# Values estimated by a neural network (not first-principles results)

We ran ML-r²SCAN with HSE06 band edges on H_i in Th6Al4BP13 in Imm2 (growth conditions giving the lowest defect formation energy) (remark: further charges may be stable) and found that its formation energy with Fermi level at valence band top (charge +1) is 0.14 eV.

When Er2Ti2Sn2C in C2/m is calculated with ML-r²SCAN, the interband ε2 (1.5 eV) is 17.6.

When the junction between Ga0.5In0.5As and AlP0.25As0.75 on a (001) InP substrate is calculated with ML-HSE06 + SOC, the estimated first layer's gap is 0.65 eV.

When orthorhombic LiB3O5(100) with an orthorhombic Si2N2O(110) overlayer is calculated with ML-r²SCAN+rVV10, the interface dipole is 0.42 eV.